Surrogate-model predictions

corundum (Al2O3), Be–C defect pair (BeAl–CAl) / ML-predicted HSE06 hybrid DFT (remark: shallow levels aren't counted) / transition level above valence band (-4/-5): 7.71 eV
monoclinic HfO2, Ta–Cr defect pair (Ta_Hf–Cr_i) / ML-HSE06 hybrid DFT (remark: shallow levels aren't counted) / transition level above valence band (+5/+4): 0.97 eV
4H-SiC, F–Na defect pair (F_C–Na_i) / ML-estimated HSE06 hybrid DFT (remark: shallow levels aren't counted) / transition level above valence band (+4/+3): 0.34 eV